Output of a DFT surrogate for possibly hypothetical materials.

With ML-r²SCAN, we obtain for Sr2RhCu [No. 160] a site magnetic moment (max.) of 0.072 μB.